Q: What does ML-r2SCAN+U+rVV10 give for Al3SBr7 [P3m1]?
A: The mh* along c is 6 m_0.

Q: What does ML-r2SCAN give for YMgCu3Se4 [P4/nmm, No. 129]?
A: The mh* along c is 2.0 m_0.

Q: What does ML-r2SCAN+rVV10 give for BaIn2SiS8 [P1, No. 1]?
A: The mh* along c is 2.6 m_0.

Q: What does ML-r2SCAN+rVV10 give for Cs2GeI2F4 [I4/mmm, No. 139]?
A: The mh* along c is 2.4 m_0.

Task: estimate the ML-r2SCAN result for LaMg2TaN4 [Pmn21, No. 31].
Answer: mh* along c 2.7 m_0

Q: What does ML-r2SCAN+U give for Be2Mn3O8 [P31m, No. 157]?
A: The mh* along c is 6 m_0.

Task: estimate the ML-r2SCAN+rVV10 result for BaCaOTe [P4/nmm, No. 129].
Answer: mh* along c 2.1 m_0

Q: What does ML-r2SCAN give for Ba2NiSi6O12N2 [P-3, No. 147]?
A: The mh* along c is 6 m_0.

Q: What does ML-r2SCAN give for BaRhAsO6 [P312, No. 149]?
A: The mh* along c is 6 m_0.

Task: estimate the ML-r2SCAN result for K3ErV2S8 [P-3m1, No. 164].
Answer: mh* along c 4 m_0

Q: What does ML-r2SCAN+rVV10 give for CsGeSbS3 [P21/m, No. 11]?
A: The mh* along c is 2.4 m_0.

Task: estimate the ML-r2SCAN+U result for BaCuCo2F8 [P-1, No. 2].
Answer: mh* along c 17 m_0

Task: estimate the ML-r2SCAN+rVV10 result for Rb2ZnSiTe4 [I-42m].
Answer: mh* along c 1.3 m_0

Q: What does ML-r2SCAN give for Na2SrPuCl8 [I-4m2]?
A: The mh* along c is 4 m_0.

Q: What does ML-r2SCAN give for Cu2(NO3)Cl [Pnma, No. 62]?
A: The mh* along c is 7 m_0.

Q: What does ML-r2SCAN+U give for Ca3ZnMnO6 [R-3c, No. 167]?
A: The mh* along c is 2.9 m_0.